Machine-learning estimates, not calculations

We ran estimated r²SCAN+rVV10 on Pm-3n Mo3Ga(110) on P42/nmc HfO2(100) (remark: this method failed a lab check: work of separation) and found that its work of separation is 2.17 J/m².